# Approximate values from a learned model for materials that may not exist (not calculations)

Crystal	Method	Remark	Schottky barrier Φn [eV]
film of CuAl2(110) on hexagonal BN(0001)	ML-r2SCAN+rVV10 with HSE06 band edges	this method failed a lab check	2.8
Pm-3m PrCd(110) on P4mm BaTiO3(110)	ML-r2SCAN+rVV10 with HSE06 band edges	this method failed a lab check; 4f levels left out	0.0
film of Ta4N5(100) on cubic C(100)	ML-r2SCAN+rVV10 with HSE06 band edges	this method failed a lab check	4.4
film of Ti(10-10) on K2Se(110)	ML-r2SCAN+rVV10 with HSE06 band edges	this method failed a lab check	0.2
film of Ta2C(01-11) on IrF3(11-20)	ML-r2SCAN+rVV10 with HSE06 band edges	this method failed a lab check	2.2
Pm-3m HfRu(110) on P63mc BeO(10-10)	ML-r2SCAN+rVV10 with HSE06 band edges	this method failed a lab check	4.8
Fm-3m Pd(100) on Ia-3 Pr2O3(110)	ML-r2SCAN+rVV10 with HSE06 band edges	this method failed a lab check; 4f levels left out	2.4
film of TiAl(101) on InGaSb2(100) [zincblende (110)]	ML-r2SCAN+rVV10 with HSE06 band edges	this method failed a lab check	-0.2
film of ZrN(100) on LiBr(100)	ML-r2SCAN+rVV10 with HSE06 band edges	this method failed a lab check	1.4
Fm-3m Al(110) on Ima2 Ca2Al2O5(110)	ML-r2SCAN+rVV10 with HSE06 band edges	this method failed a lab check	2.1
film of Nb2Se(100) on RbSmS2(10-14), coincidence cell 2	ML-r2SCAN+rVV10 with HSE06 band edges	this method failed a lab check; 4f levels left out	0.7
film of Ir2Si(100) on Pb3O4(110)	ML-r2SCAN+rVV10 with HSE06 band edges	this method failed a lab check	0.3
film of TaB(010) on In2Ge2O7(010), coincidence cell 3	ML-r2SCAN+rVV10 with HSE06 band edges	this method failed a lab check	0.0
film of WC(10-10) on Cu2CdGeS4(110)	ML-r2SCAN+rVV10 with HSE06 band edges	this method failed a lab check	0.8
P42/mnm TaO2(101) on I4/mmm Ca4P2O(101)	ML-r2SCAN+rVV10 with HSE06 band edges	this method failed a lab check	0.5
film of TmTl(110) on cubic ZnS(110)	ML-r2SCAN+rVV10 with HSE06 band edges	this method failed a lab check; 4f levels left out	1.0
film of Hf2S(0001) on Ca3PN(110)	ML-r2SCAN+rVV10 with HSE06 band edges	this method failed a lab check	1.1
film of V(110) on Fe3Al2Si3(001)	ML-r2SCAN+rVV10 with HSE06 band edges	this method failed a lab check	0.8
film of Pt2Si(112) on YTaO4(010)	ML-r2SCAN+rVV10 with HSE06 band edges	this method failed a lab check	1.3
film of NbPd3(101) on RbF(100)	ML-r2SCAN+rVV10 with HSE06 band edges	this method failed a lab check	0.9
film of HfSi2(010) on Ba2ZrS4(001)	ML-r2SCAN+rVV10 with HSE06 band edges	this method failed a lab check	-0.8
film of Mg(0001) on MgSc2S4(100)	ML-r2SCAN+rVV10 with HSE06 band edges	this method failed a lab check	0.1
P21/c MoO2(010) on Cmc21 Ge2ON2(110)	ML-r2SCAN+rVV10 with HSE06 band edges	this method failed a lab check	2.0
film of Au(111) on CaB2O4(101)	ML-r2SCAN+rVV10 with HSE06 band edges	this method failed a lab check	3.7
film of Pd13Te3(100) on MgBe2N2(0001)	ML-r2SCAN+rVV10 with HSE06 band edges	this method failed a lab check	3.9
film of ErSb(100) on BaSi2O5(100)	ML-r2SCAN+rVV10 with HSE06 band edges	this method failed a lab check; 4f levels left out	3.2
Pm-3m NdCd(110) on Fm-3m RbF(100)	ML-r2SCAN+rVV10 with HSE06 band edges	this method failed a lab check; 4f levels left out	0.5
film of TiIr3(100) on Mg3Nb6O11(11-20)	ML-r2SCAN+rVV10 with HSE06 band edges	this method failed a lab check	0.7
film of Rh(111) on AgInS2(101)	ML-r2SCAN+rVV10 with HSE06 band edges	this method failed a lab check	0.2
film of In(101) on SrF2(111), coincidence cell 2	ML-r2SCAN+rVV10 with HSE06 band edges	this method failed a lab check	3.1
film of PdCoO2(0001) on NaBr(100)	ML-r2SCAN+rVV10 with HSE06 band edges	this method failed a lab check	0.8
film of Hf3AlN(010) on CdTe(100)	ML-r2SCAN+rVV10 with HSE06 band edges	this method failed a lab check	0.3